Predictions of a model fitted to DFT for known or invented materials (not first-principles results):

Compound & Symmetry & System & Method & Remark & Transition level above valence band (+1/0) [eV] \\
\hline
MoNdO$_4$Br & #2 & $\mathrm{H_{i}}$ center & ML-DFT-HSE06 & further charges may be stable; 4f levels left out & 1.9 \\
LaSrAsSe & #160 & $\mathrm{F_{Se}}$ center & ML-DFT-HSE06 & further charges may be stable & 1.3 \\
CaSO$_4$ & #63 & $\mathrm{N_{O}}$ center & ML-DD-RSH-CAM & further charges may be stable & 3.1 \\
CdAs$_2$ & #98 & $\mathrm{Sn_{As}}$ center & ML-r2SCAN+rVV10 with HSE06 band edges & further charges may be stable & 0.3 \\
ZnAs$_2$ & #96 & $\mathrm{Tl_{As}}$ center & ML-r2SCAN with HSE06 band edges & further charges may be stable & 0.4 \\
RuPSe & #14 & $\mathrm{Cl_{Se}}$ center & ML-r2SCAN with HSE06 band edges & further charges may be stable & 0.4 \\
Zn$_2$Sr$_2$As$_3$ & #12 & $\mathrm{O_{As}}$ center & ML-r2SCAN with HSE06 band edges & further charges may be stable & 0.4 \\
Sc2W3O12 & Pbcn & V on Sc's site & ML-DD-RSH-CAM & further charges may be stable & 3.2 \\